# Values estimated by a neural network for real and hypothetical materials (not simulated directly)

ML-r²SCAN+rVV10 with HSE06 band edges run on AgP15 (space group P-1), Ge atom occupying a P lattice site, growth conditions most conducive to defect formation (remark: further charges may be stable) finished: ΔHf (EF = E_VBM + Eg/2) = 0.5 eV